LaSc (space group P63/mmc, #194) | ML-r²SCAN | ε2 at 0.75 eV excluding the intraband (Drude) term 60
tetragonal GeO2 (100)/rhombohedral NaInSe2 (01-12) heterojunction | ML-r²SCAN+rVV10 with HSE06 band edges | conduction band step from NaInSe2 to GeO2 -0.76 eV